Predictions of a model fitted to DFT

[ML-r2SCAN meta-GGA] Y10Zr2Si3Se6S3 (space group P3m1): estimated E_g = 0.00 eV